Predictions of a model fitted to DFT for known or invented materials:

With ML-r2SCAN+rVV10 with HSE06 band edges, we obtain for NaCl-type ErAs (100)/tetragonal FeF2 (001) (remark: this method failed a lab check; 4f levels left out) a Schottky barrier to the conduction band of 1.73 eV.
With ML-r2SCAN+U and HSE06, we obtain for Fr2KV6OF23 [R-3] an ε(0) of 6.51.
With ML-vdW-DF-cx, we obtain for YCuZn4 [Pmma] a ΔEf of -0.28 eV/atom.
With ML-r2SCAN, we obtain for AuPd2Ga3 [P6/mmm] a plasma frequency ωp of 6.41 eV.